The following values are all machine-learning estimates of the named functional's results, rather than calculations or measurements. Some random noise has been added.

Estimated r2SCAN+rVV10 predicts the relaxed separation work for W(110) bonded to B-ended CuAl2-type Mo2B(001) with an amount of Mn equivalent to 0.89 ML in between (remark: this method has passed no lab check, and failed one on pairs that react) to be 5.97 J/m².
The estimated r2SCAN number for the separation energy per unit area (after relaxation, impurity kept on the side that minimizes the energy) of AgMg(110)/rutile-type IrO2(100) with 3.5e14 Cr atoms per square centimetre between film and substrate (remark: not checked against measurements) is 3.04 J/m2.
The estimated r2SCAN result for the relaxed separation energy per unit area of Nb(110) bonded to Ta2B(101) (CuAl2 structure) with N impurities at 6.9e14 cm⁻² in between (remark: not checked against measurements) is 3.81 J/m².
In estimated r2SCAN, the interfacial work of separation (both surfaces relaxed, impurity retained by the one that binds it more strongly) associated with an overlayer of Cu(111) on TaN-ended TaN(11-21) (ε-TaN structure) with 5.7e14 atoms/cm² of F at the buried interface (remark: not checked against measurements) is about 0.2 J/m2.
The interfacial work of separation (both surfaces relaxed, impurity retained by the one that binds it more strongly) for a layer of Mg(0001) on a substrate of anti-rutile-type Ti2N(111) with 6.2 H atoms per square nanometre sandwiched between them (remark: this method has passed no lab check, and failed one on pairs that react), according to estimated r2SCAN+rVV10, is about 1.12 J/m².
Estimated r2SCAN | CuZn(110) bonded to Co2Si-type Ni2Si(210) with 2/3 ML of F in between (remark: not checked against measurements) | film-substrate work of separation (including relaxation, with the impurity remaining on the surface where it is more stable) | about 0.56 J/m2
We consider the Au(111)/wurtzite-type BeO(11-20) interface after the addition of O at a coverage of 0.87 ML (remark: not checked against measurements), for which the estimated r2SCAN work of adhesion (energy per area to part the interface into relaxed surfaces, leaving the impurity where the energy is lower) is 0.1 J/m2.
What does estimated r2SCAN give for the separation energy per unit area (after relaxation, impurity kept on the side that minimizes the energy) of Ta(110) on tetragonal zirconia-type ZrO2(001) with C at 0.20 monolayer coverage trapped beneath the film (remark: not checked against measurements)? 2.2 J/m2.
With exchange and correlation described by estimated r2SCAN, the relaxed separation work (lower of the values for leaving the impurity on the film or on the substrate) for Y2SiO5(001) (X2 oxyorthosilicate structure) covered first with P at a coverage of 0.38 ML and then with Ni(001) (remark: not checked against measurements) is 0.87 J/m2.
If you need the work of separation for an interface holding a sheet density of 6.0e14 P atoms per cm² between In(101) and Al-ended LiAlO2(101) (γ-LiAlO2 structure) (remark: not checked against measurements), estimated r2SCAN gives 1.0 J/m².
